- MgGeP₂(110) surface in Pna2₁, orthorhombic, from the bulk band edges: ML-HSE06 ionization energy 5.5 eV
- FeSe₂(101) surface in Pnnm, orthorhombic, from the bulk band edges: ML-HSE06 ionization energy 5.3 eV